Estimated by a model fitted to DFT

crystal & symmetry & system & functional & activation energy for migration [eV] \\
\hline
SiC & P63mc & Au migration by the vacancy mechanism, 4H, on C's site, paired with a vacancy of C, charge +1 & ML-HSE06 & 4.11 \\